Machine-learning estimates, not calculations

α-quartz SiO2 (P3221), Li on Si's site next to Mg on Si's site by ML-HSE06 => fixed-charge binding energy for Li_Si(0) + Mg_Si(-1) → Li_Si–Mg_Si(-1) 3.39 eV
polar orthorhombic HfO2, Ta occupying one Hf site in the first coordination shell of In at a site normally held by Hf by ML-estimated HSE06 => binding energy of the +2 complex -0.01 eV
tetragonal ZrO2, Se interstitial carrying total charge 0 by estimated HSE06 => migration barrier 1.01 eV
silicon, Ag on Si's site next to Au on Si's site by ML-predicted HSE06 (remark: shallow levels aren't counted) => transition level above valence band (+1/0) 0.09 eV
α-Al2O3, N_O-Nb_Al complex by ML-HSE06 (remark: shallow levels aren't counted) => +5/+3 charge-state transition energy above the VBM 0.36 eV
4H-SiC, complex of a Pt_C substitution and Zn in place of one Si atom by ML-estimated HSE06 (remark: shallow levels aren't counted) => +3/+2 ionization level above the VBM 0.16 eV
bixbyite In2O3, interstitial Mn atom and substitutional Ge on the In site on neighbouring sites by ML-estimated HSE06 (remark: shallow levels aren't counted) => position of the +3/+2 level above the VBM 1.62 eV
rutile TiO2, Cu_Ti substitution beside an Al atom occupying a Ti site by ML-predicted HSE06 (remark: shallow levels aren't counted) => thermodynamic -3/-4 level above the valence band 1.92 eV
β-Ga2O3, Li_Ga with a neighbouring V_Ga in charge state -5 by ML-r2SCAN => migration energy 1.58 eV
wurtzite AlN (P63mc), Hf at an Al site paired with a Ta_Al substitution by surrogate HSE06 => binding energy evaluated at the valence band's top -1.02 eV
molybdenite (MoS2) (P63/mmc), V_Mo vacancy beside a Li atom occupying a Mo site by estimated HSE06 => binding energy (positive if they attract) (Li_Mo(0) + v_Mo(-1) → Li_Mo–v_Mo(-1)) 2.14 eV
wurtzite GaN, Ba_Ga-Si_Ga pair by estimated HSE06 => energy gain upon Ba_Ga(-1) + Si_Ga(+1) → Ba_Ga–Si_Ga(0) 0.78 eV
zinc-blende ZnS, N_S-C_i pair by estimated HSE06 => binding energy (positive if they attract) (Fermi level at the conduction band's bottom) -0.22 eV
ZnTe, interstitial In atoms with charge +3, zinc-blende by ML-predicted r2SCAN => kinetic barrier to long-range diffusion 1.17 eV
Hf0.5Zr0.5O2 in hafnia's polar orthorhombic form, with Hf and Zr in alternate (001) planes, oxygen interstitial beside barium replacing a hafnium atom by estimated HSE06 => neutral-state association energy 1.41 eV
cubic BN, Sn at a site normally held by B paired with Ge substituting for B at nearest-neighbour distance by ML-predicted HSE06 => binding energy (positive if they attract) (Fermi level at the valence band's top) -1.17 eV
zinc-blende GaAs, H interstitial next to an extra, interstitial H atom by ML-HSE06 => fixed-charge binding energy (q = 0) 1.89 eV